At the ML-r²SCAN+rVV10 level, bilayer ZrSeS (remark: this method failed a lab check) shows a work of separation of 0.28 J/m².